These calculated values have been blurred a little, so none is exact.

For the a-HfO2/crystalline Tc interface, with 4.5 O/nm² at the interface (remark: a learned potential made the glass), we find the approximate DFT (r2SCAN) unrelaxed interfacial separation energy per unit area to be 2.41 J/m².
We report the approximate hybrid DFT (HSE06) E_bind (energy released on pairing) for neutral pair from neutral constituents for Ga on Si's site next to P on Ge's site in zinc-blende SiGe (F-43m, an ordered alloy) as about 1.57 eV.
Within approximate hybrid DFT (HSE06), the metastable trap level E_t − E_v (3+/4+) for the complex formed by lanthanum substituting for aluminum and carbon substituting for oxygen in sapphire (aluminum(III) oxide) (remark: C_O–La_Al(+4) may not be converged; the host may rearrange around C_O–La_Al(+4)) comes to about 2.13 eV.
Method: approximate hybrid DFT (HSE06); property: metastable trap level E_t − E_v (1-/0); structure: Y on Zr's site next to a vacancy of O in ZrSiO4 (I41/amd); value: 3.56 eV.
In the approximate PBE0 description of the complex formed by nitrogen substituting for oxygen and nitrogen substituting for oxygen in rhombohedral perovskite lanthanum aluminium oxide (remark: the host may rearrange around N_O(+2)), the E_bind (energy released on pairing) for (N_O-N_O)^2+ formed from N_O^0 + N_O^2+ is 3.1 eV.
For the complex formed by silicon substituting for aluminum and oxygen substituting for nitrogen in AlN (aluminium nitride), the trap level E_t − E_v (1-/0) expected from approximate PBE0 is about 6.23 eV.
This section concerns O migration by the interstitial mechanism in Si3N4 (P63/m, β-phase, charge -2), whose upper bound for the barrier height of long-range 3-D migration in approximate DFT (r2SCAN) is about 2.2 eV.
With the approximate DFT (r2SCAN) functional, the interfacial segregation energy relative to bulk GaN for the AlN/GaN(0001) heterostructure with an interfacial N atom replaced by O (0.71 × 10¹⁴ atoms per square centimeter) works out to 0.27 eV.
The approximate r²SCAN+rVV10 with HSE06 band edges prediction for the electron barrier from CdCl2 into Mg(OH)2 of a vertical Mg(OH)2/CdCl2 heterostructure of monolayers is about 2.70 eV.
In the approximate hybrid DFT (HSE06) description of the complex formed by a fluorine interstitial defect and a vacancy in Si (elemental silicon), the E_bind (energy released on pairing) for neutral pair from neutral constituents is 2.42 eV.
We consider Si on Al's site next to a vacancy of N in wurtzite AlN (P63mc), for which the approximate hybrid DFT (HSE06) E_bind (energy released on pairing) for (Si_Al-Va_N)^2+ formed from Si_Al^1+ + Va_N^1+ is -0.95 eV.
Based on approximate r²SCAN+rVV10 with HSE06 band edges, the hole barrier from BiClTe into PbFI for a vertical PbFI/BiClTe heterostructure of monolayers (remark: this method failed a lab check: barrier for holes) is estimated at about 0.97 eV.
Evaluating the hole barrier from HfSe2 into Mo0.25W0.75S2 for a vertical MoxW1−xS2 (x = 0.25)/HfSe2 heterostructure of monolayers (remark: this method failed a lab check: barrier for holes) with approximate r²SCAN+rVV10 with HSE06 band edges gives 0.08 eV.
Within the approximate DFT (r2SCAN) approximation, the E(impurity in GaAs) − E(impurity in Ge) for interstitial lithium at the interface of GaAs grown on (110)-oriented germanium (1.46 × 10¹⁴ atoms per square centimeter) takes the value 0.1 eV.
